To the reader: each result here is what a machine-learned model estimates the named functional would give, not a calculation or measurement. Some random noise has been added.

For the Pd_i defect at the boundary between Si(100) and a film of PdSn₃ (remark: an idealized interface), the ML-r2SCAN meta-GGA segregation energy (energy change on moving the dopant from inside the semiconductor to its most stable interface site) is -2.3 eV.
According to ML-r2SCAN meta-GGA, the interface segregation energy (lowest-energy interface site minus semiconductor bulk site) for Sb at a site normally held by Ge located at the Ge(100)/LaSi₂ boundary (remark: an idealized interface) equals -1.54 eV.
Turning to a single Fe interstitial in the interfacial region of ZrGe₂/SiGe(110) (remark: an idealized interface), the ML-r2SCAN meta-GGA segregation energy (minimum dopant energy over interface sites minus its energy within the semiconductor) amounts to about -1.83 eV.
Turning to the Cu_i defect at the interface that Si(110) forms with YZn (relaxed from COD 1541248) (remark: an idealized interface), the ML-r2SCAN meta-GGA interfacial segregation energy amounts to -1.4 eV.
The value we adopt for the ML-r2SCAN meta-GGA dopant segregation energy (positive if the dopant prefers the semiconductor interior to every interface site) of Li at an interstitial site where Hf₅Ge₃ meets Si(100) (remark: an idealized interface) is -0.3 eV.
Modelling Te on the Si sublattice at the buried interface of Ti₂N-covered Si(100) (remark: an idealized interface) with ML-r2SCAN meta-GGA, one finds that the segregation energy (negative when the best interface site is more stable than a site inside the semiconductor) is -2.3 eV.
The dopant segregation energy obtained with ML-r2SCAN meta-GGA for one S atom in place of a host Si atom at the boundary between Si(110) and a film of V₃Ge (remark: an idealized interface) is about -2.9 eV.
Based on ML-r2SCAN meta-GGA, the interfacial segregation energy (energy at the preferred interface site, taking the semiconductor interior as zero) for the RhGa/Si(100) interface with a single Sb atom replacing Si (remark: an idealized interface) is estimated at -0.7 eV.
When Be on a host lattice site at an interface site in the CoSi₂/SiGe(100) stack (remark: an idealized interface) is treated with ML-r2SCAN meta-GGA, the dopant segregation energy (best interface site relative to the semiconductor interior, negative if the interface is preferred) is -0.6 eV.
Evaluating the segregation energy (energy change on moving the dopant from inside the semiconductor to its most stable interface site) for Se on the Si sublattice at the buried interface of Cu-covered Si(110) (remark: an idealized interface) with ML-r2SCAN meta-GGA gives -1.7 eV.
Density functional theory with ML-r2SCAN meta-GGA puts the best-site segregation energy (interface minus semiconductor interior) for a-Tb₂O₃ on Si(100) with Ga at a site normally held by Si at the interface (remark: an idealized interface; a learned potential made the glass) at -0.68 eV.
Applied to an interstitial W atom in the interfacial region of Tl (hcp)/Ge(111) (remark: an idealized interface), ML-r2SCAN meta-GGA gives the bulk-to-interface segregation energy as -1.9 eV.
Here the minimum segregation energy (interface minus semiconductor interior, at the most favourable site) for a substitutional Ge atom in the interfacial region of Sr/Si(111) (remark: an idealized interface) is given by ML-r2SCAN meta-GGA as -0.64 eV.
The dopant segregation energy (best interface site relative to the semiconductor interior, negative if the interface is preferred) that ML-r2SCAN meta-GGA assigns to an extra Cu atom between lattice sites at the interface of MoSi₂ on Ge(100) (remark: an idealized interface) is about -1.6 eV.
The interface segregation energy (lowest-energy interface site minus semiconductor bulk site) that ML-r2SCAN meta-GGA assigns to Mg occupying one Si site at the interface of Si(100) with an overlayer of ScNiGa₂ (relaxed from COD 1522446) (remark: an idealized interface) is -2.95 eV.
